Values estimated by a neural network (not simulated directly).

We ran ML-r2SCAN, averaged at 300 K, over all directions on Cd2Mg3S10Zn5 (Pmn21) and found that its average effective mass of holes is 1.34 m_0. When C2H7O8PBa (C2) is calculated with ML-r2SCAN+rVV10, the hole effective mass is 9.6 m_0. We ran ML-r2SCAN+rVV10 on CuPaSe3Tl (Cmcm) and found that its hole effective mass is 23.9 m_0. When Sr8RhP3Cl4 (C2/c) is calculated with ML-r2SCAN+rVV10, the hole effective mass is 6.2 m_0. When LaLi5S4 (C2/m) is calculated with ML-DFT (r2SCAN), the hole effective mass is 1.11 m_0. When K4HfS4 (I-42m) is calculated with ML-r2SCAN+rVV10, the hole effective mass is 5.3 m_0. We ran ML-DFT (r2SCAN) on Na2SnO2 (sodium stannite) (Immm) and found that its hole effective mass is 1.18 m_0. When O6ThV2 (C2/m) is calculated with ML-r2SCAN+U, the hole effective mass is 5.0 m_0. We ran ML-DFT (r2SCAN) on AlLi2O7SbTc (I-4) and found that its hole effective mass is 7.5 m_0. When In2O(TeO3)2 (C2/c) is calculated with ML-DFT (r2SCAN), the hole effective mass is 3.6 m_0. We ran ML-DFT (r2SCAN) on O9PbSi3Sr2 (P-1) and found that its hole effective mass is 6.9 m_0. We ran ML-r2SCAN+U on O9SrTaV3 (P-1) and found that its hole effective mass is 4.9 m_0.